However they are worded, all statements below give machine-learned estimates of the named method's results, not calculations or measurements. Some random noise has been added.

Going by estimated HSE, the E_bind (positive means attraction) for neutral defects for a vacancy of C next to interstitial W in 4H-SiC (P63mc) should be 4.75 eV.
Evaluating the relaxed work of separation for lithium niobate-type LiNbO3 (11-20) covered first with titanium impurities at 1.3e15 cm⁻² and then with Pt (111) (remark: not checked against measurements) with estimated r²SCAN gives 2.91 J/m2.
Here the relaxed work of separation for the Fe (110)/caesium chloride-type RuSi (110) boundary decorated with 1.1e15 chlorine atoms per square centimetre (remark: not checked against measurements) is given by estimated r²SCAN as 0.37 J/m2.
[estimated r2SCAN+rVV10] The film-substrate work of separation (including relaxation, with the impurity remaining on the surface where it is more stable) for an interface holding an amount of boron equivalent to 1/4 ML between TiN (001) and fluorite-type ThO2 (111) (remark: this method failed a lab check: a work of adhesion's change between two substrates) is 1.4 J/m2.
Evaluating the neutral-pair binding energy (positive when the pair is more stable than its separate neutral parts) for the first-neighbour pair formed by zirconium at a site normally held by W and the nickel adatom in single-layer WS2 with estimated HSE gives about 2.19 eV.
System: zinc at a site normally held by Si at the interface of Si (110) with an overlayer of ScAl3 (remark: an idealized interface); functional: estimated r²SCAN; bulk-to-interface segregation energy: -2.18 eV.
For the ($\mathrm{Cl_{O}}$–$\mathrm{Mn_{Zr}}$) defect complex in zircon-type ZrSiO$_{4}$, the estimated HSE pairing energy (energy cost of separating the pair) for neutral pair from neutral constituents is 5.9 eV.
Note on TiN (001) deposited over 2.6 aluminum atoms per square nanometre on α-MoB-type WB (112) (remark: this method has passed no lab check, and failed one on pairs that react): work of separation after relaxation with estimated r2SCAN+rVV10 is 1.4 J/m2.
This section concerns ruthenium at an interstitial site at the buried interface of Al-covered SiGe (110) (remark: an idealized interface), whose interfacial segregation energy (energy at the preferred interface site, taking the semiconductor interior as zero) in estimated r²SCAN is about -3.4 eV.
Estimated r²SCAN puts the solute segregation energy (energy with the dopant at its preferred interface site less that with it in the semiconductor) for interstitial nickel at the junction of Ga and Si (110) (remark: an idealized interface) at -1.5 eV.
In this work, the relaxed work of separation for an overlayer of Cu (111) on anti-rutile-type Ti2N (111) with hydrogen at an areal density of 6.2 nm^-2 at the buried interface (remark: this method has passed no lab check, and failed one on pairs that react) at the estimated r2SCAN+rVV10 level is about 2.05 J/m2.
As for a W–Cl defect pair (W_Ga–Clᵢ) in zinc blende GaSb (F4̄3m), the binding energy (positive if they attract) (between neutral defects) with estimated HSE comes out at 1.41 eV.
With exchange and correlation described by estimated r²SCAN, the interfacial work of separation for Hf-terminated aluminium diboride-type HfB2 (0001) covered first with hydrogen at an areal density of 5.2 nm^-2 and then with Pb (111) (remark: not checked against measurements) is 1.8 J/m2.
What does estimated HSE give for the total vacancy-dopant binding energy of a cluster of two In and two S substituted next to a vacancy in Ge (remark: all defects neutral)? about 5.98 eV.
